Calculated results with some random noise added

{"compound": "corundum (Al2O3)", "system": "Ga atom occupying an Al lattice site adjacent to an interstitial H atom", "method": "approximate HSE06", "remark": "some electrons of Ga_Al–H_i(-2) may be the host's own; Ga_Al–H_i(-3) has rearranged away from the named sites; some electrons of Ga_Al–H_i(-3) may be the host's own", "(−2/−3) thermodynamic transition level above the valence band edge [eV]": 8.12}